Surrogate-model predictions

According to ML-HSE06, the +2 state of interstitially diffusing Cr in SiC [F-43m] (3C) has a hopping barrier for long-range diffusion of 3.23 eV.
At the ML-HSE06 level, P_O bound to a nearest-neighbour O vacancy [+1] in α-Al2O3 shows a long-range migration barrier of 3.02 eV.
At the estimated HSE06 level, a vacancy of O next to interstitial Co in HfZrO4 [Pc] (an ordered alloy) (remark: shallow levels aren't counted) shows an energy of the +1/0 transition above the valence band top of 4.29 eV.
According to estimated r2SCAN, Ag(i)^+2 in β-Ga2O3 has a rate-limiting migration barrier of 0.28 eV.
According to estimated HSE06, the nearest-neighbour pair of substitutional S on the O site and one Ta atom in place of a host Ga atom in InGaZnO4 [P2/m] (an ordered alloy) has a binding energy of the pair in charge state +4 of -1.11 eV.
At the estimated r2SCAN level, migration of interstitial beryllium in BN [F-43m] (zinc-blende, charge +2) shows an energy barrier for diffusion (excluding formation) of 1.56 eV.
At the ML-predicted HSE06 level, substitutional P on the Ge site paired with N at a site normally held by Ge at nearest-neighbour distance in SiGe, ordered as zinc blende (the real alloy is random) shows an energy released by the reaction N_Ge(-1) + P_Ge(+1) → N_Ge–P_Ge(0) of 0.65 eV.
At the ML-HSE06 level, Re occupying one Ga site in the first coordination shell of a single Ga interstitial in wurtzite GaN (remark: shallow levels aren't counted) shows a 0/-1 level, VBM-referenced of 3.09 eV.
According to estimated HSE06, the first-neighbour pair formed by Mg on the La sublattice and the Be-on-Al substitution in rhombohedral LaAlO3 has a complex binding energy for total charge +1 of 0.76 eV.
At the ML-estimated r2SCAN level, Hf_Sc–V_Sc pair in the -2 charge state in bixbyite Sc2O3 shows a migration energy of 3.16 eV.
At the ML-predicted HSE06 level, As on Si's site next to interstitial K in α-quartz SiO2 shows a binding energy with the Fermi level at mid-gap of 0.72 eV.
At the ML-HSE06 level, interstitial Cl and C at a site normally held by Al side by side in wurtzite AlN [P63mc] (remark: shallow levels aren't counted) shows a ε(+1/0) − E_V of 2.43 eV.
At the ML-estimated r2SCAN level, Ge_Zn with a neighbouring V_Zn in charge state 0 in zinc-blende ZnSe shows a long-range migration barrier of 1.72 eV.
At the estimated HSE06 level, interstitial F paired with P on the Ce sublattice at nearest-neighbour distance in ceria (CeO2) (remark: shallow levels aren't counted) shows a ε(+2/+1) measured down from the conduction band edge of 3.04 eV.
According to surrogate r2SCAN, Ga_Zr bound to a nearest-neighbour Zr vacancy carrying total charge -5 in ZrO2 [P42/nmc] (tetragonal) has a long-range migration barrier of 2.56 eV.
At the ML-HSE06 level, Br at a site normally held by O next to substitutional Mg on the Hf site in monoclinic HfO2 shows a binding energy (positive if they attract) (Fermi level at mid-gap) of 1.64 eV.
At the ML-estimated r2SCAN level, Br migration by the interstitial mechanism in WS2 [P63/mmc] (bulk 2H, charge -1) shows an activation energy for migration of 0.97 eV.
According to ML-HSE06, the first-neighbour pair formed by the Cu_Ga substitutional defect and an extra F atom between lattice sites in zinc-blende GaAs (remark: shallow levels aren't counted) has a thermodynamic -1/-2 level above the valence band of 0.78 eV.
At the estimated HSE06 level, the nearest-neighbour configuration of the Zn_Si substitutional defect and substitutional Pd on the Si site in silicon shows a binding energy when E_F lies at mid-gap of 1.72 eV.
At the ML-HSE06 level, interstitial Co next to interstitial Li in wurtzite ZnO [P63mc] (remark: shallow levels aren't counted) shows a transition level above valence band (+3/+2) of 0.8 eV.
At the surrogate HSE06 level, Br on O's site next to Se on O's site in anatase TiO2 shows a fixed-charge binding energy for Br_O(+1) + Se_O(+6) → Br_O–Se_O(+7) of -0.29 eV.
At the estimated r2SCAN level, boron migration by the vacancy mechanism in CdTe [F-43m] (zinc-blende, on Cd's site, paired with a vacancy of Cd, charge -1) shows a rate-limiting migration barrier of 2.07 eV.
At the ML-predicted r2SCAN level, the He interstitial in Au [Fm-3m] (fcc) shows a migration barrier of 0.16 eV.
According to ML-estimated HSE06, H migration by the interstitial mechanism in MoS2 [P63/mmc] (bulk 2H, charge -1) has a hopping barrier for long-range diffusion of 0.77 eV.
According to estimated HSE06, In replacing a Si atom next to Zr in place of one Hf atom in hafnon, HfSiO4 has a stabilization energy of the pair in In_Si(-1) + Zr_Hf(-1) → In_Si–Zr_Hf(-2) of -0.23 eV.
At the ML-predicted HSE06 level, F on the O sublattice paired with one Li atom in place of a host La atom at nearest-neighbour distance in hexagonal La2O3 shows a reaction energy gain for F_O(-1) + Li_La(-2) → F_O–Li_La(-3) of 0.26 eV.
At the ML-predicted HSE06 level, the nearest-neighbour pair of substitutional N on the O site and the As_Si substitutional defect in orthorhombic Si2N2O (remark: shallow levels aren't counted) shows a position of the +1/0 level above the VBM of 0.59 eV.
According to estimated HSE06, one Zr atom in place of a host Si atom immediately neighbouring the Al_Si substitutional defect in β-Si3N4 has a binding energy associated with Al_Si(0) + Zr_Si(0) → Al_Si–Zr_Si(0) of 0.07 eV.
According to ML-r2SCAN, vacancy-assisted Re on C sites (with V_C) in TiC (rock-salt) has a diffusion barrier of 4.43 eV.
At the estimated r2SCAN level, diffusing Cr interstitials in charge state +2 in MgO (rock-salt) shows a migration barrier of 0.67 eV.
According to ML-estimated r2SCAN, Be_Ta bound to a nearest-neighbour Ta vacancy in Ta (bcc) has a migration barrier of 0.93 eV.
According to surrogate HSE06, a nearest-neighbor pair of Ni at an In site and Ga at an In site in zinc-blende InP (remark: shallow levels aren't counted) has a 0/-1 level relative to the VBM of 0.33 eV.